Estimated by a model fitted to DFT

* 4H-SiC, S_C–V_C pair [0]: ML-HSE06 long-range migration barrier 3.94 eV
* HfO2 (P21/c), Br_O–V_O pair carrying total charge -1, monoclinic: ML-predicted r2SCAN activation energy for migration 3.28 eV
* AlN (P63mc), mobile interstitial Ti in the +4 charge state, wurtzite: ML-r2SCAN migration barrier 2.1 eV
* ZrO2 (P42/nmc), diffusing Sb interstitials, q = +5, tetragonal: ML-HSE06 long-range migration barrier 2.93 eV